Surrogate-model predictions

- monoclinic HfO2 (P21/c), interstitial Li next to interstitial vanadium (V, which isn't a vacancy): surrogate DFT-HSE06 binding energy (positive if they attract) (Fermi level at mid-gap) -0.31 eV
- 4H-SiC (P63mc), Sr on Si's site next to interstitial O: ML-estimated DFT-HSE06 (remark: shallow levels aren't counted) transition level above valence band (+2/+1) 0.24 eV